# A fitted model's guesses for known or invented materials (not first-principles results)

Calculations on crystalline HfN on top of a-HfO2, with 4.5 interfacial O atoms per nm² with ML-DFT (r2SCAN) (remark: a learned potential made the glass) yield a unrelaxed work of separation of 5.43 J/m².
With ML-DFT (r2SCAN), we obtain for crystalline Ti3IrN4 on top of a-HfO2, with 2 interfacial O atoms per nm² (remark: a learned potential made the glass) a unrelaxed work of separation of 3.52 J/m².
Calculations on crystalline Sc3BeC4 on top of a-ZrO2, with 2 interfacial O atoms per nm² with ML-DFT (r2SCAN) (remark: a learned potential made the glass) yield a unrelaxed work of separation of 4.49 J/m².
Calculations on largely disordered Mo3La on top of a-Al2O3 with ML-DFT (r2SCAN) (remark: a learned potential made the glass) yield a unrelaxed work of separation of 3.31 J/m².
Calculations on crystalline Ta3ZrC4 on top of a-Al2O3 with ML-DFT (r2SCAN) (remark: a learned potential made the glass) yield a unrelaxed work of separation of 1.40 J/m².
With ML-DFT (r2SCAN), we obtain for crystalline Ag3Nb on top of a-ZrO2, with 4.5 interfacial O atoms per nm² (remark: a learned potential made the glass) a unrelaxed work of separation of 3.24 J/m².
With ML-DFT (r2SCAN), we obtain for Sr3Mo on amorphous Al2O3 (remark: a learned potential made the glass) a unrelaxed work of separation of 2.56 J/m².
With ML-DFT (r2SCAN), we obtain for La3Mo on top of a-SiO2 (remark: a learned potential made the glass) a unrelaxed work of separation of 2.59 J/m².